(1 1 0) orthorhombic BaSrGa4O8 surface [Imm2, no. 44], from the bulk band edges / ML-DFT-r2SCAN / VBM depth below vacuum: 6.79 eV
(10-11) rhombohedral Ra3Y(AlO3)3 surface [R-3, no. 148], from the bulk band edges / ML-DFT-HSE06 / VBM depth below vacuum: 5.84 eV
(0 0 1) orthorhombic ZnY2S4 surface [Pnma, no. 62], from the bulk band edges / ML-DFT-r2SCAN / VBM depth below vacuum: 6.46 eV
(0 1 0) triclinic Cu4P3S4 surface [P-1, no. 2], from the bulk band edges / ML-DFT-r2SCAN / VBM depth below vacuum: 5.33 eV
(10-10) trigonal SrMg3Te4 surface [P3m1, no. 156], from the bulk band edges / ML-DFT-HSE06 / VBM depth below vacuum: 5.53 eV
(2 0 1) orthorhombic SrMg4O5 surface [Cmc21, no. 36], from the bulk band edges / ML-DFT-r2SCAN / VBM depth below vacuum: 4.76 eV
(1 3 1) orthorhombic Mg2ZnF6 surface [Cmmm, no. 65], from the bulk band edges / ML-DFT-HSE06 / VBM depth below vacuum: 10.40 eV
(0 0 1) orthorhombic barium difluoride surface [P212121, no. 19], from the bulk band edges / ML-r²SCAN+rVV10 / VBM depth below vacuum: 6.98 eV
(1 3 2) orthorhombic nickelous sulfate surface [Cmcm, no. 63], from the bulk band edges / ML-r²SCAN+U / VBM depth below vacuum: 8.44 eV
(1 0 1) tetragonal Tm2Te4O11 surface [P4/mmm, no. 123], from the bulk band edges / ML-DFT-r2SCAN (remark: 4f levels left out) / VBM depth below vacuum: 6.32 eV
(0 0 1) monoclinic MgAl2Se4 surface [Pm, no. 6], from the bulk band edges / ML-DFT-HSE06 / VBM depth below vacuum: 5.62 eV
(1 1 0) orthorhombic CdBrCl surface [Pnma, no. 62], from the bulk band edges / ML-r²SCAN+rVV10 / VBM depth below vacuum: 7.65 eV
(12-32) rhombohedral AcCe3Al2N7 surface [R-3m, no. 166], from the bulk band edges / ML-DFT-r2SCAN / VBM depth below vacuum: 3.61 eV
(1 0 -1) monoclinic ZrTiCo2Sb2 surface [Pm, no. 6], from the bulk band edges / ML-DFT-HSE06 / VBM depth below vacuum: 4.47 eV
AuGeNbO5 [P-1], (10-1) surface, from the bulk band edges / ML-DFT-r2SCAN / VBM depth below vacuum: 6.25 eV
(1 0 1) tetragonal CaNi2(BO3)2 surface [I4/mcm, no. 140], from the bulk band edges / ML-DFT-HSE06 / VBM depth below vacuum: 6.65 eV
(0 1 0) monoclinic Ca2NdPO6 surface [P21/c, no. 14], from the bulk band edges / ML-DFT-HSE06 (remark: 4f levels left out) / VBM depth below vacuum: 6.97 eV
(1 0 0) monoclinic Ca3Y2S6 surface [C2/m, no. 12], from the bulk band edges / ML-r²SCAN+rVV10 / VBM depth below vacuum: 5.27 eV
Ba7Hf4O13(O2)2 [P21/c], (001) surface, from the bulk band edges / ML-r²SCAN+rVV10 / VBM depth below vacuum: 3.40 eV
(1 0 -3) monoclinic Li4SnOsO6 surface [C2, no. 5], from the bulk band edges / ML-DFT-HSE06 / VBM depth below vacuum: 4.93 eV
(1 0 0) tetragonal ErTeF surface [P4/nmm, no. 129], from the bulk band edges / ML-DFT-HSE06 (remark: 4f levels left out) / VBM depth below vacuum: 4.86 eV
(2 1 0) orthorhombic CaCu2O4 surface [Pbcm, no. 57], from the bulk band edges / ML-DFT-r2SCAN / VBM depth below vacuum: 6.39 eV
(1 0 1) tetragonal Cs2CrF6 surface [I4/mmm, no. 139], from the bulk band edges / ML-DFT-r2SCAN / VBM depth below vacuum: 6.50 eV
BaSc2B2O7 [P-4], (201) surface, from the bulk band edges / ML-DFT-r2SCAN / VBM depth below vacuum: 6.02 eV